ML estimates.

1. Cs2Na2ThO4 (C2/m): ML-DFT (r2SCAN) hole effective mass along the c axis 4.9 m0
2. BaNiSi2O6 (C2/c): ML-r²SCAN+U separation of the two highest valence bands in the VBM spin channel 0.009 eV
3. Nb2PdMn6 (C2/m): ML-rev-vdW-DF2 density ρ 8.80 g/cc
4. LuSrFeO4 (P2_1/m): ML-hybrid DFT (HSE06) site magnetic moment (max.) 3.82 μB
5. MnScGeO5 (Ccce): ML-r²SCAN+U energy of the lowest non-ferromagnetic order relative to the ferromagnetic state -18 meV per magnetic atom
6. Ca3AlP3 (Cm): ML-r²SCAN+rVV10 hole DOS mass mdh 1.24 m0
7. Y3PdNi2Al3 (P-62m): ML-DFT (r2SCAN) visible light transmittance of a 10 nm film 22.8 %
8. FeSi2P4 (Cm): ML-hybrid DFT (HSE06) predicted direct band gap with SOC 1.72 eV
9. Ba8CeNbIn4O18 (R-3): ML-DFT (r2SCAN) splitting between the lowest and second-lowest conduction bands 0.26 eV
10. PdH6Sn4O4 (P21/m): ML-r²SCAN + spin-orbit coupling SOC-corrected r2SCAN band gap 1.22 eV
11. SrPt(SO4)2 (R-3): ML-r²SCAN shifted to the HSE06 gap threshold energy for direct absorption of 1 per micrometer 4.32 eV
12. Pr2Nb2O7Cl2 (C2/m): ML-DFT (r2SCAN) atomic volume 15.1 A^3/atom